Estimates, from a fitted model

For each compound: ML-estimated Debye temperature Θ_D [kelvin]; ML-estimated volume per atom [Å³ per atom]; ML-estimated modulus of compression [GPa]; ML-estimated thermal conductivity [W/(m K)]
BaCaNiO₄ | 390 13.64 109 2.18
SmRu2As2 | 300 17.44 107 11.6
Mg₃Se₂CrO₄ (P2₁/c) | 430 14.38 80 3.25
Nd₃ZrO₇ | 450 14.64 140 1.49
NiScPd | 320 15.23 146 27.4
SbIr | 260 18.86 172 28.3
ZrTiO (Im3̄m) | 480 14.18 168 22.5
LuNi₄S | 330 13.53 150 16.7
GaN₀.₈O₀.₂ | 560 11.80 180 31.3
Ta1.48Ti3.52AlC4 | 610 11.83 202 23.7
BaAl9Rh2 | 420 18.66 85 40.0
RbLu(WS₄)₂ | 160 26.5 20.6 1.55
SrIrAs | 220 22.7 99 8.0
NbSrSe₂ | 270 23.3 70 2.36
RbPb₂O₆ | 230 16.67 72 1.99
CoGe₃ | 390 15.67 118 15.9
Mn₆Re₉Ge₁₂H₄C | 370 13.10 164 6.2
RbGa₈ | 260 21.9 48.1 18.1
Be₁₃Tm | 890 9.41 122 54
Sr3InFe2O9 | 430 12.41 143 2.08
Sr₂Mn₄N | 290 19.23 66 2.91